Properties predicted by machine learning (not simulated directly).

Y2Si2O7 (111)/Au (001) interface by ML-r2SCAN+rVV10 (remark: this method failed a lab check) → ideal work of separation (W_sep) 0.70 J/m^2
RhSi (110)/Ba (110) interface by ML-r2SCAN+rVV10 (remark: this method failed a lab check) → ideal work of separation (W_sep) 2.12 J/m^2
Ta2B (101)/Cr (110) interface by ML-r2SCAN+rVV10 (remark: this method failed a lab check) → ideal work of separation (W_sep) 4.35 J/m^2
CoSi (001)/Cr (110) interface by ML-r2SCAN+rVV10 (remark: this method failed a lab check) → ideal work of separation (W_sep) 4.06 J/m^2
AlPO4 (10−12)/Al (001) interface by ML-r2SCAN+rVV10 (remark: this method failed a lab check) → ideal work of separation (W_sep) 0.42 J/m^2
ZnO (10−10)/Ru (0001) interface by ML-r2SCAN+rVV10 (remark: this method failed a lab check) → ideal work of separation (W_sep) 1.94 J/m^2
Bi(0001) on Y2Si2O7(111) (thortveitite structure) by ML-r2SCAN+rVV10 (remark: this method failed a lab check) → ideal work of separation (W_sep) 0.33 J/m^2
NiAl(110) on WSi2(101) (molybdenum disilicide structure) by ML-r2SCAN+rVV10 (remark: this method failed a lab check) → ideal work of separation (W_sep) 3.16 J/m^2
Ni(001) on TiAl-ended Ti3AlN(001) (antiperovskite structure) by ML-r2SCAN+rVV10 (remark: this method failed a lab check) → ideal work of separation (W_sep) 4.43 J/m^2
Pb(111) on NiSi2(110) (fluorite structure) by ML-r2SCAN+rVV10 (remark: this method failed a lab check) → ideal work of separation (W_sep) 1.15 J/m^2
Ti5Si3 (10−10)/Rh (001) interface by ML-r2SCAN+rVV10 (remark: this method failed a lab check) → ideal work of separation (W_sep) 5.65 J/m^2
Zn(0001) on Nb2C(0001) (anti-CdI2 structure) by ML-r2SCAN+rVV10 (remark: this method failed a lab check) → ideal work of separation (W_sep) 3.44 J/m^2
MgO (001)/Ba (110) interface by ML-r2SCAN+rVV10 (remark: this method failed a lab check) → ideal work of separation (W_sep) 0.35 J/m^2
CaZrO3 (001)/Tl (0001) interface by ML-r2SCAN+rVV10 (remark: this method failed a lab check) → ideal work of separation (W_sep) 0.55 J/m^2
Ta-terminated Ta2B (001)/Ga (010) interface by ML-r2SCAN+rVV10 (remark: this method failed a lab check) → ideal work of separation (W_sep) 3.56 J/m^2
PtCoO2 (01−12)/Fe (110) interface by ML-r2SCAN+rVV10 (remark: this method failed a lab check) → ideal work of separation (W_sep) 3.28 J/m^2
NaCl (001)/Ag (001) interface by ML-r2SCAN+rVV10 (remark: this method failed a lab check) → ideal work of separation (W_sep) 0.38 J/m^2
Sr2TiO4 (001)/W (110) interface by ML-r2SCAN+rVV10 (remark: this method failed a lab check) → ideal work of separation (W_sep) 1.38 J/m^2
LaInO3 (100)/CuAu (101) interface by ML-r2SCAN+rVV10 (remark: this method failed a lab check) → ideal work of separation (W_sep) 1.22 J/m^2
Au(111) on Ta2C(01−12) (anti-CdI2 structure) by ML-r2SCAN+rVV10 (remark: this method failed a lab check) → ideal work of separation (W_sep) 3.46 J/m^2
LaB6 (111)/Ir (001) interface by ML-r2SCAN+rVV10 (remark: this method failed a lab check) → ideal work of separation (W_sep) 3.77 J/m^2
MoO2 (010)/Rh (111) interface by ML-r2SCAN+rVV10 (remark: this method failed a lab check) → ideal work of separation (W_sep) 1.78 J/m^2
ZrO2-terminated BaZrO3 (001)/Pb (111) interface by ML-r2SCAN+rVV10 (remark: this method failed a lab check) → ideal work of separation (W_sep) 0.54 J/m^2
Mo-terminated Mo3Si (001)/Zr (0001) interface by ML-r2SCAN+rVV10 (remark: this method failed a lab check) → ideal work of separation (W_sep) 4.18 J/m^2
graphite-type C (0001)/Os (0001) interface by ML-r2SCAN+rVV10 (remark: this method failed a lab check) → ideal work of separation (W_sep) 0.62 J/m^2
SrO (001)/CuAu (101) interface by ML-r2SCAN+rVV10 (remark: this method failed a lab check) → ideal work of separation (W_sep) 0.89 J/m^2
W5Si3 (101)/Cu (001) interface by ML-r2SCAN+rVV10 (remark: this method failed a lab check) → ideal work of separation (W_sep) 3.63 J/m^2
ZnTiO3 (10−14)/Nb (110) interface by ML-r2SCAN+rVV10 (remark: this method failed a lab check) → ideal work of separation (W_sep) 2.41 J/m^2
La2SiO5 (−101)/Cu (111) interface by ML-r2SCAN+rVV10 (remark: this method failed a lab check) → ideal work of separation (W_sep) 0.91 J/m^2
YPO4 (100)/Bi (0001) interface by ML-r2SCAN+rVV10 (remark: this method failed a lab check) → ideal work of separation (W_sep) 0.34 J/m^2
Mg2SiO4 (100)/Mg (0001) interface by ML-r2SCAN+rVV10 (remark: this method failed a lab check) → ideal work of separation (W_sep) 0.78 J/m^2
CuPd(110) on ReO3(110) (rhenium trioxide structure) by ML-r2SCAN+rVV10 (remark: this method failed a lab check) → ideal work of separation (W_sep) 0.78 J/m^2